Machine-learning estimates, not calculations

orthorhombic SrN6(011)/half-Heusler NbFeSb(110) junction by estimated r²SCAN+rVV10 -> W_sep 1.09 J/m²
I-42d CuBSe2(110) on R-3m Bi2Te2S(0001) by estimated r²SCAN+rVV10 -> W_sep 0.27 J/m²
hexagonal PdTe(10-10)/orthorhombic NbB(010) junction by estimated r²SCAN+rVV10 -> W_sep 3.22 J/m²
F-43m AlSb(111)B on P-3m1 MgI2(01-11) by estimated r²SCAN+rVV10 -> W_sep 0.33 J/m²
Fm-3m Co2FeAl(110) on Pm-3m PbTiO3(100) by estimated r²SCAN+rVV10 (remark: this method failed a lab check: work of separation) -> W_sep 1.63 J/m²
cubic LuPd(110)/hexagonal YB2(10-11) junction by estimated r²SCAN+rVV10 -> W_sep 2.8 J/m²
orthorhombic Cu3Ge(100)/orthorhombic CoGe2(110) junction by estimated r²SCAN+rVV10 -> W_sep 2.31 J/m²
tetragonal Ba2ZrO4(001)/cubic BaO(100) junction by estimated r²SCAN+rVV10 -> W_sep 0.52 J/m²
hexagonal MoN(10-10)/rhombohedral CuAlO2(01-12) junction by estimated r²SCAN+rVV10 (remark: this method failed a lab check: work of separation) -> W_sep 1.87 J/m²
Ir(001)/rutile-structured SiO2(110) interface by estimated r²SCAN+rVV10 (remark: this method failed a lab check: a work of adhesion's change between two substrates) -> W_sep 0.92 J/m²
cubic RuAl(110)/cubic LaTe(100) junction by estimated r²SCAN+rVV10 -> W_sep 2.09 J/m²
perovskite Ti3AlC(100)/orthorhombic Si2N2O(010) junction by estimated r²SCAN+rVV10 (remark: this method failed a lab check: work of separation) -> W_sep 2.47 J/m²